Machine-learning estimates, not calculations

monoclinic HfO2, P on the Hf sublattice paired with B occupying one Hf site at nearest-neighbour distance by ML-estimated HSE06 (remark: shallow levels aren't counted) → CBM-referenced depth of ε(+2/+1) 5.04 eV